At the ML-r2SCAN meta-GGA level, Ir alloyed with Na (T = 750 K) shows a free energy of segregation to grain boundaries of -0.90 eV.
At the ML-r2SCAN meta-GGA level, Cu alloyed with Be (T = 850 K) shows a free energy of segregation to grain boundaries of -0.40 eV.
According to ML-r2SCAN meta-GGA, W alloyed with Ba (T = 900 K) has a free energy of segregation to grain boundaries of -3.05 eV.
According to ML-r2SCAN meta-GGA, Ga in Ti at 900 K has a free energy of segregation to grain boundaries of -0.26 eV.
At the ML-r2SCAN meta-GGA level, Ag alloyed with I (T = 600 K) shows a free energy of segregation to grain boundaries of -0.63 eV.
According to ML-r2SCAN meta-GGA, Ti-doped hcp-Co at 750 K has a free energy of segregation to grain boundaries of -0.31 eV.
According to ML-r2SCAN meta-GGA, Al alloyed with Nb (T = 800 K) has a free energy of segregation to grain boundaries of -0.36 eV.
At the ML-r2SCAN meta-GGA level, Au alloyed with Cr (T = 600 K) shows a free energy of segregation to grain boundaries of -0.10 eV.
At the ML-r2SCAN meta-GGA level, Al alloyed with Te (T = 750 K) shows a free energy of segregation to grain boundaries of -1.07 eV.
At the ML-r2SCAN meta-GGA level, Ni alloyed with Y (T = 650 K) shows a free energy of segregation to grain boundaries of -1.69 eV.
At the ML-r2SCAN meta-GGA level, P-doped hcp-Co at 600 K shows a free energy of segregation to grain boundaries of -0.79 eV.
According to ML-r2SCAN meta-GGA, Bi in Pd at 500 K has a free energy of segregation to grain boundaries of -0.43 eV.